Formula & Symmetry & System & Theory & Remark & Result \\
\hline
NiPd3Te8 & C2/m & - & ML-DFT-HSE06 & - & predicted band-gap energy 0.00 eV \\
(Ba,Ti)O_x-inserted amorphous SiO2/HfO2 (inserted cations: 50% Ba, 50% Ti) & - & - & ML-DFT-r2SCAN & a learned potential made the glass; this method failed a lab check; the HfO2 is largely crystalline & threshold voltage shift -0.776 V \\
Au3Cr–ZrO2 interface & - & - & ML-DFT-r2SCAN & a learned potential made the glass; this method failed a lab check & gate electrode EWF 4.43 eV \\
ScTl3Sn3Bi2S9 & P-1 & - & ML-DFT-r2SCAN & - & shear modulus G 16.8 GPa \\
amorphous 51.1SnO2-35.2ZnO-13.6In2O3 (mol%) & - & - & ML-r²SCAN+rVV10 & a learned potential made the glass & dens. 6.47 g/cm3 \\
amorphous Ge69Al19Sc12 oxide & - & - & ML-DFT-HSE06 & a learned potential made the glass & predicted energy gap including band tails 4.77 eV \\
β-AlxIn1−xGaO3 (x = 0.75)/β-AlGaO3 on β-Al2O3(010) & - & - & an ML model of a dielectric-dependent hybrid + spin-orbit coupling & this method failed a lab check & E_c(β-AlGaO3) - E_c(β-Al0.75In0.25GaO3) 0.70 eV \\
monoclinic Br4Cl4Cs5H2Tl5 & P21/c & - & ML-r²SCAN+rVV10 & without LO-TO splitting & maximum zone-center phonon frequency (no LO-TO splitting) 960 cm⁻¹ \\
monoclinic Cl6Cs2W & C2/m & (110)-oriented surface, from the bulk band edges & ML-r²SCAN+U+rVV10 & - & E_vac − E_VBM 5.69 eV \\
orthorhombic F12H23N2P & Cmc21 & - & ML-r²SCAN+rVV10 & - & CBM effective mass 0.81 m0 \\
cubic AlAs (110) deposited on tetragonal CuAu (001) & - & - & ML-r²SCAN+rVV10 & this method failed a lab check & ideal work of separation (W_sep) 1.98 J m⁻² \\
orthorhombic GeHfSi & Cmcm & - & ML-DFT-r2SCAN & - & predicted band-gap energy 0.00 eV \\
Ga (010)/monolayer GaTe junction & - & - & ML-r²SCAN+rVV10 & - & energy per unit area to separate the interface into unrelaxed slabs 0.41 J m⁻² \\
monoclinic S6Sb3Y & P21/m & - & ML-r²SCAN+rVV10 & - & hole effective mass 1.16 m0 \\
orthorhombic MgO7SSr3Zr2 & Pmc21 & - & ML-DFT-r2SCAN & - & CBM effective mass 0.78 m0 \\
rhombohedral AgCF3O3S & R-3 & (10-14)-oriented surface, from the bulk band edges & ML-DFT-r2SCAN & - & E_vac − E_VBM 6.84 eV \\
AlB2-type ThNi2 (10-11) deposited on tetragonal TiAlN2 (001) [rock salt (100)] & - & - & ML-r²SCAN+rVV10 & this method failed a lab check & ideal work of separation (W_sep) 2.50 J m⁻² \\
trigonal Ga4Na2O9 & P-3c1 & - & ML-evGW0 & - & predicted band-gap energy 5.37 eV \\
amorphous 78SiO2-17.7La2O3-4.3Al2O3 (mol%) & - & - & ML-DFT-r2SCAN & a learned potential made the glass & predicted energy gap including band tails 4.51 eV \\
tetragonal Cu3Mg3Mo2SiY12 & P4/m & - & ML-DFT-r2SCAN & - & bulk modulus 58 GPa \\
amorphous 26.3Ga2O3-49.6SnO2-24.1In2O3 (mol%) & - & - & ML-r²SCAN+rVV10 & a learned potential made the glass & energy of formation -1.84 eV per atom \\
tetragonal Ni7PS2Se3Y4 & P-42m & - & ML-DFT-r2SCAN & - & formation energy from the elements -1.12 eV per atom \\
tetragonal BaMnS5Y2 & I4/mcm & - & ML-DFT-r2SCAN & - & formation energy from the elements -2.13 eV per atom \\
orthorhombic MgNd2O4 & Pnma & (210)-oriented surface & ML-DFT-r2SCAN & 4f levels left out & E_vac − E_VBM 5.26 eV \\
monoclinic Li2Si3Sr2Zn2 & C2/m & - & ML-DFT-PBEsol & - & bulk modulus 52 GPa \\
AgMg(110) on N-ended Ta2N(0001) (ε-Fe2N structure) & - & - & ML-r²SCAN+rVV10 & this method failed a lab check & separation work 1.76 J m⁻² \\
triclinic Ga4O9Sb2 & P1 & - & ML-r²SCANh & - & predicted band-gap energy 4.09 eV \\
Ru (10-11)/monolayer phosphorene junction & - & - & ML-r²SCAN+rVV10 with HSE06 band edges & this method failed a lab check & Φ_Bn 0.55 eV \\
cubic CGa4Nb & F-43m & - & ML-DFT-HSE06 & - & predicted band-gap energy 0.00 eV \\
SrHfO3/PbZrxSn1−xO3 (x = 0.5) on NaSbO3(001) & - & - & an ML model of a dielectric-dependent hybrid + spin-orbit coupling & this method failed a lab check & E_c(PbZr0.5Sn0.5O3) - E_c(SrHfO3) -2.05 eV \\
TiO2 (100) (P42/mnm) on an orthorhombic PbBr2 (101) substrate, coincidence cell 2 & - & - & ML-r²SCAN+rVV10 with HSE06 band edges & - & E_v(TiO2) - E_v(PbBr2) -1.00 eV \\
β-Al1.5In0.25Ga0.25O3/β-Al1.25In0.25Ga0.5O3 on β-Ga2O3(−201) & - & - & an ML model of a dielectric-dependent hybrid + spin-orbit coupling & this method failed a lab check & E_c(β-Al1.25In0.25Ga0.5O3) - E_c(β-Al1.5In0.25Ga0.25O3) -0.23 eV \\